Estimates for ideal, clean interfaces

## film of cubic NdSe(100) on rhombohedral CaCN2(11-20)
ML-r2SCAN+rVV10 results
remark: this method failed a lab check: work of separation
ideal work of separation (W_sep): 0.77 J/m²

## film of tetragonal IrO2(101) on hexagonal MoP(10-10)
ML-r2SCAN+rVV10 results
ideal work of separation (W_sep): 2.7 J/m²